compound; space group; system; functional; isotopically pure lattice thermal conductivity [W/(m K)]
K2Li2PbO4; C2/m; at 300 K; ML-DFT-r2SCAN; 2.93
BaSrW4O14; P-1, No. 2; at T = 300 K; ML-DFT-r2SCAN; 1.49